Please note that all values here are machine-learned estimates of the indicated method's results, not actual calculations or measurements. Some random noise has been added.

For AgMg(110) in contact with CoSi2(111) (fluorite structure) across an interface containing 8.2 O atoms per square nanometre (remark: not checked against measurements), we find the ML-predicted r2SCAN work of adhesion (energy per area to part the interface into relaxed surfaces, leaving the impurity where the energy is lower) to be 2.0 J/m2.
Entry for the Ag(111)/Ti-ended Mn5Si3-type Ti5Si3(0001) interface after the addition of 6.3 atoms of F per square nanometre (remark: this method has passed no lab check, and failed one on pairs that react): ML-predicted r2SCAN+rVV10 relaxed separation work = 1.2 J/m2.
Next is Au(001) deposited over S at an areal density of 7.6 nm^-2 on VB(111) (CrB structure) (remark: not checked against measurements), where ML-predicted r2SCAN puts the interfacial work of separation (both surfaces relaxed, impurity retained by the one that binds it more strongly) at 0.4 J/m2.
For the work of separation after relaxation for the Ag(111)/N-ended Ta2N(11-21) (ε-Fe2N structure) interface with Ti at 0.20 monolayer coverage (remark: not checked against measurements), the ML-predicted r2SCAN value is about 1.4 J/m².
Entry for the interface between RuAl(110) and TaB(111) (CrB structure) containing 6.9 atoms/nm² of Si (remark: not checked against measurements): ML-predicted r2SCAN relaxed separation work (lower of the values for leaving the impurity on the film or on the substrate) = 2.87 J/m2.
Using ML-predicted r2SCAN, we find that the work of separation (relaxed separated slabs minus the joined interface, per unit area, with the impurity on its preferred side) for a layer of TiAl(101) on a substrate of Al-ended V2AlC(0001) (211 MAX structure) with H at 1/3 monolayer coverage sandwiched between them (remark: not checked against measurements) is about 1.79 J/m2.
When Sr-ended orthorhombic perovskite-type SrHfO3(101) covered first with 7.5e14 atoms/cm² of Cl and then with Rh(111) (remark: this method failed a lab check: a work of adhesion's change between two substrates) is treated with ML-predicted r2SCAN+rVV10, the relaxed work of adhesion is 1.0 J/m².
Entry for Au(111) on ReO3(110) (rhenium trioxide structure) with a sheet density of 1.3e15 Si atoms per cm² trapped beneath the film (remark: not checked against measurements): ML-predicted r2SCAN relaxed separation work (lower of the values for leaving the impurity on the film or on the substrate) = 1.1 J/m².
Q: What is the ML-predicted r2SCAN relaxed separation work for an interface holding 1.2e15 H atoms per square centimetre between W(110) and Nb2O5(111) (B-type pentoxide structure) (remark: not checked against measurements)? A: about 0.2 J/m2.
